Estimates for ideal, clean interfaces

orthorhombic Pd7Se4(100)/tetragonal NiSi3P4(100) stack; ML-r²SCAN+rVV10 (remark: this method failed a lab check: work of separation); work of separation per unit area: 2.2 J m⁻²
rhombohedral Ni3S2(10-11)/tetragonal Si3Ge(210) [diamond structure (310)] stack; ML-r²SCAN+rVV10 (remark: this method failed a lab check: work of separation); work of separation per unit area: 1.5 J m⁻²
Ta2C(01−12) (anti-CdI2 structure)/In(101) interface; ML-r²SCAN+rVV10 (remark: this method has passed no lab check, and failed one on pairs that react); interface separation energy: 2.8 J m⁻²
Ca(001) on SiO2(110) (rutile structure); ML-r²SCAN+rVV10 (remark: this method failed a lab check: a work of adhesion's change between two substrates); interface separation energy: 1.4 J m⁻²
Pm-3n Nb3Au(110) on I-42m Ag2ZnSnS4(001); ML-r²SCAN+rVV10 (remark: this method failed a lab check: work of separation); work of separation per unit area: 2.8 J m⁻²
R-3m RbHoS2(10-14) on P-4m2 InGaSb2(100) [zincblende (110)]; ML-r²SCAN+rVV10; work of separation per unit area: 0.4 J m⁻²
cubic HoTl(100)/cubic LaPb3(100) stack; ML-r²SCAN+rVV10; work of separation per unit area: 2 J m⁻²
L12 NbRh3(110)/cubic LuRh2(110) stack; ML-r²SCAN+rVV10; work of separation per unit area: 5.1 J m⁻²
WC-type ZrTe(10-10)/tetragonal NaMgAs(001) stack; ML-r²SCAN+rVV10 (remark: this method failed a lab check: work of separation); work of separation per unit area: 0.3 J m⁻²
CuAu-I-type MnPt(001)/tetragonal Cr5B3(001) stack; ML-r²SCAN+rVV10; work of separation per unit area: 5.9 J m⁻²
Fd-3m Ge(100) on Cmcm BaCu4S3(010); ML-r²SCAN+rVV10; work of separation per unit area: 0.9 J m⁻²
I-42d ZnSnAs2(110) on I-42m Cu2CdSiTe4(110); ML-r²SCAN+rVV10; work of separation per unit area: 0.8 J m⁻²